Estimated by a model fitted to DFT

## hexagonal Hf (10-10)/tetragonal HfH2 (112) interface
estimated r2SCAN+rVV10 results
work of separation: 3.97 J/m²

## Fd-3m SrPd2(100) on Fm-3m Pt(110)
estimated r2SCAN+rVV10 results
work of separation: 3.47 J/m²